Estimates for ideal, clean interfaces

## film of Ba(110) on GeO2(101) (rutile structure)
estimated r2SCAN+rVV10 results
remark: this method failed a lab check: a work of adhesion's change between two substrates
ideal work of separation (W_sep): 2.73 J/m2

## trigonal MgBe2N2(0001)/orthorhombic Sr2Ge(100)
estimated r2SCAN+rVV10 results
separation work: 0.52 J/m2

## tetragonal MoSi2(001)/post-perovskite CaPtO3(011)
estimated r2SCAN+rVV10 results
remark: this method failed a lab check: work of separation
separation work: 4.22 J/m2

## cubic BaSe(100)/tetragonal ZnGa2S4(100)
estimated r2SCAN+rVV10 results
separation work: 0.25 J/m2

## trigonal TiSe2(0001)/hexagonal BaAgSb(10-12)
estimated r2SCAN+rVV10 results
remark: this method failed a lab check: work of separation
separation work: 0.76 J/m2

## monoclinic Ta6S(001)/orthorhombic Ca2Ga2O5(010)
estimated r2SCAN+rVV10 results
remark: this method failed a lab check: work of separation
separation work: 2.76 J/m2

## Pm-3m TiIr3(110) on P4/mbm Hf3Ge2(100)
estimated r2SCAN+rVV10 results
separation work: 5.35 J/m2

## Fddd RuGa2(010) on Fm-3m GeTe(110)
estimated r2SCAN+rVV10 results
separation work: 1.7 J/m2

## pyrochlore Bi2Ru2O7(111)/cubic Nb3Sn(111)
estimated r2SCAN+rVV10 results
separation work: 4.48 J/m2

## R-3m MoB2(10-14) on Fm-3m Al(111)
estimated r2SCAN+rVV10 results
separation work: 2.58 J/m2

## tetragonal PdHg(101)/tetragonal TiAl3(101)
estimated r2SCAN+rVV10 results
separation work: 2.82 J/m2

## orthorhombic Sr2SnS4(010)/antifluorite Na2Te(110)
estimated r2SCAN+rVV10 results
separation work: 0.61 J/m2

## orthorhombic Cu2GeTe3(010)/hexagonal Be(0001)
estimated r2SCAN+rVV10 results
separation work: 0.96 J/m2

## hexagonal Nb3S4(11-20)/cubic La(111)
estimated r2SCAN+rVV10 results
separation work: 2.1 J/m2

## hexagonal ZrNi3(10-11)/orthorhombic Mo2C(010)
estimated r2SCAN+rVV10 results
separation work: 4.85 J/m2

## Co(0001) on B-ended ZrB2(0001) (aluminium diboride structure)
estimated r2SCAN+rVV10 results
remark: this method has passed no lab check, and failed one on pairs that react
ideal work of separation (W_sep): 5.27 J/m2

## cubic HfRu(110)/orthorhombic PdSi(111)
estimated r2SCAN+rVV10 results
separation work: 3.91 J/m2

## tetragonal Ba2ZrO4(110)/cubic K2Pt(110)
estimated r2SCAN+rVV10 results
separation work: 0.73 J/m2

## film of Ag(001) on C-ended WC(0001) (tungsten carbide type)
estimated r2SCAN+rVV10 results
remark: this method has passed no lab check, and failed one on pairs that react
ideal work of separation (W_sep): 2.57 J/m2

## α-SrTa2O6(100)/monoclinic ZrSe3(101)
estimated r2SCAN+rVV10 results
separation work: 0.41 J/m2

## trigonal CaMg2As2(10-11)/rhombohedral La2GeI2(0001)
estimated r2SCAN+rVV10 results
separation work: 0.29 J/m2

## Hf(0001) on Pd2Si(0001) (Fe2P structure)
estimated r2SCAN+rVV10 results
remark: this method has passed no lab check, and failed one on pairs that react
ideal work of separation (W_sep): 4 J/m2

## P6/mmm YB2(10-10) on I4/mcm Ta2Si(112)
estimated r2SCAN+rVV10 results
separation work: 5.63 J/m2

## tetragonal PtS(101)/cubic CdS(110)
estimated r2SCAN+rVV10 results
separation work: 0.85 J/m2

## orthorhombic Zn2SnO4(101) [spinel (111)]/trigonal SnS2(0001)
estimated r2SCAN+rVV10 results
separation work: 0.46 J/m2

## Cmcm Pd3Te2(110) on I41md TaAs(103)
estimated r2SCAN+rVV10 results
separation work: 1.65 J/m2

## Fe(110) on RuO2(101) (rutile structure)
estimated r2SCAN+rVV10 results
remark: this method has passed no lab check, and failed one on pairs that react
ideal work of separation (W_sep): 3.77 J/m2

## cubic ScPt(110)/hexagonal Tc(10-10)
estimated r2SCAN+rVV10 results
separation work: 3.74 J/m2

## TaN(10-10) (P-6m2)/monoclinic HfTe3(001)
estimated r2SCAN+rVV10 results
separation work: 0.54 J/m2

## fcc Pt(111)/orthorhombic Ca2SnO4(010)
estimated r2SCAN+rVV10 results
remark: this method failed a lab check: work of separation
separation work: 1.75 J/m2

## P213 RhSi(100) on Ibam Ba2ZnAs2(110)
estimated r2SCAN+rVV10 results
remark: this method failed a lab check: work of separation
separation work: 1.19 J/m2

## TaN(10-11) (P-6m2)/orthorhombic MoP2(111)
estimated r2SCAN+rVV10 results
separation work: 3.94 J/m2